All values below are estimates from a machine-learned model of what the named method would give, not calculations or measurements. Some random noise has been added.

For a system consisting of a dopant-vacancy complex of composition B3V in diamond-cubic germanium (Fd-3m, #227) after capturing one S atom in an interstitial position, the surrogate HSE06 trap binding energy (last interstitial only, all species neutral, positive if trapped) is 4.7 eV.
The surrogate HSE06 binding energy (positive if they attract) (between neutral defects) for the Au-As pair (Au(i)–As(N)) in h-BN (P63/mmc) is 1.22 eV.
Q: What is the surrogate r2SCAN separation energy per unit area (after relaxation, impurity kept on the side that minimizes the energy) for the beryllium(0001)/Nb-ended aluminium diboride-structured niobium diboride (0001) interface after the addition of Zr at a dose of 1.2e15 cm^-2 (remark: not checked against measurements)? A: 3.0 J/m².
Turning to Zn on Ge's site next to interstitial Pd in zinc-blende SiGe (F-43m, an ordered alloy), the surrogate HSE06 association energy (neutral defects, positive if bound) amounts to 1.6 eV.
Property: E_bind for neutral defects (> 0 is attractive); system: the zirconium-arsenic pair (Zr_Si–As_Si) in diamond cubic Si (Fd-3m, no. 227); surrogate HSE06 value: 1.0 eV.
Within surrogate HSE06, the binding energy (energy released on pairing) for neutral defects for Se<sub>As</sub>–H<sub>i</sub> in zinc-blende BAs comes to 1.1 eV.
In the case of the rhenium(0001)/titanium dioxide (101) (rutile type) interface with H at 7.0 atoms per nm² (remark: this method failed a lab check: a work of adhesion's change between two substrates), the interfacial work of separation from surrogate r2SCAN+rVV10 is 1.11 J/m².
Next is the indium(101)/rutile-structured magnesium fluoride (110) junction incorporating an amount of C equivalent to 0.55 ML (remark: not checked against measurements), where surrogate r2SCAN puts the relaxed film-substrate work of separation at 0.3 J/m².
Surrogate HSE06 predicts the pair binding energy (neutral defects, energy cost of separating the pair) for a pair made of the Li interstitial and Fe at the Si position (Li_i–Fe_Si) in zinc-blende SiGe (an ordered alloy) to be 1.6 eV.
The surrogate HSE06 binding energy Eb for neutral pair from neutral constituents (> 0 is attractive) for a Na interstitial defect complexed with an As substitutional (Na_i–As_Si) in silicon (Si) is 0.4 eV.
When P on In's site next to interstitial B in InGaZnO4 (P2/m, an ordered alloy) is treated with surrogate HSE06, the binding energy (positive if they attract) (between neutral defects) is 1.8 eV.
For the binding energy (neutral defects, > 0 is attractive) for substitutional Sn on the Hf site next to Zn at an interstitial site in hafnon (HfO4Si), the surrogate HSE06 value is 1.1 eV.
Estimated pair binding energy for neutral defects (energy released on pairing) for the Se-Nb pair (Se_{Si}–Nb_{i}) in zinc-blende SiGe (ordered alloy) (surrogate HSE06): 0.61 eV.
Result for Sb on Si's site next to Zn on Si's site in diamond cubic Si (Fd-3m), surrogate HSE06 level, binding energy E_b for neutral pair from neutral constituents (positive means attraction): 1.7 eV.
Checked the surrogate HSE06 pairing energy (positive = bound) for neutral defects for lithium substituting for titanium neighboring sodium at an interstitial site in rutile TiO2 (P42/mnm, tetragonal) and got 4.2 eV.
The surrogate r2SCAN functional places the segregation energy (final minus initial energy as the dopant leaves the semiconductor interior for the best interface site) for Mg occupying one Ge site at the boundary between germanium(001) and a film of erbium monosilicide (remark: an idealized interface) at -0.8 eV.
Evaluating the relaxed work of separation for the sodium(110)-on-litharge-structured tin monoxide (001) interface carrying N at a coverage of 0.33 ML (remark: not checked against measurements) with surrogate r2SCAN gives 0.5 J/m².
The surrogate r2SCAN+rVV10 result for the relaxed separation work of the iridium(111)-on-delafossite-structured PtCoO2(11-20) interface carrying F at a dose of 6.1e14 cm^-2 (remark: this method has passed no lab check, and failed one on pairs that react) is 1.7 J/m².
